ML-DFT-r2SCAN predicts that LaPd2Cu (Pnma) has a plasma frequency of 2.75 eV.

ML-DFT-r2SCAN gives Au₄La₅Rh₄Sc₅ (Cmce, no. 64) a plasma frequency of 1.86 eV.